Predictions of a model fitted to DFT:

At the ML-DFT-r2SCAN level, RhAlCuZn (F4̄3m) shows a calculated density of 8.29 g/cm^3.